Machine-learning estimates (not first-principles results).

ML-r2SCAN predicts that the neutral Va_Si defect in tetragonal Ga1 Pt1 Si2 (I4/mmm) (Si-rich) has a formation energy of 0.1 eV.
ML-r2SCAN predicts that the neutral Va_Te defect in tetragonal Ba4 Si2 Te3 Y2 (I-42d) (Te-rich) has a formation energy of 4.4 eV.